{"compound": "kesterite ZnAg₂SiS₄", "system": "(110) face", "method": "ML-r2SCAN", "H₂O adsorption energy (r2SCAN) [eV]": -0.9}
{"compound": "hexagonal Zn₂Ag", "space_group": "#194", "system": "(21-30) face", "method": "ML-RPBE", "RPBE adsorption energy of H [eV]": 0.3}
{"compound": "rhombohedral Zr₅B₂N₃", "space_group": "#166", "system": "(0001) face", "method": "ML-RPBE", "RPBE adsorption energy of H [eV]": -1.2}
{"compound": "cubic Si₂MnSb", "space_group": "#225", "system": "(110) face", "method": "ML-RPBE", "CO adsorption energy (RPBE) [eV]": -0.6}
{"compound": "tetragonal Ru₄VZr₅", "space_group": "#123", "system": "(001) face", "method": "an ML model of the study of adsorption in HSE06+D4 (starting from r2SCAN's structures)", "H adsorption energy (HSE06+D4) [eV]": -1.1}
{"compound": "triclinic Sm(NH₂SO₃)₃·2H₂O", "space_group": "#2", "system": "(001) face", "method": "ML-RPBE", "OH adsorption energy (RPBE) [eV]": 2.0}
{"compound": "hexagonal Ti₂Sc₅Ge₃C", "space_group": "#194", "system": "(10-10) face", "method": "ML-RPBE", "RPBE adsorption energy of C [eV]": 1.7}
{"compound": "cubic AlIr₃", "space_group": "#204", "system": "(310) face", "method": "ML-r2SCAN", "CO adsorption energy (r2SCAN) [eV]": -2.4}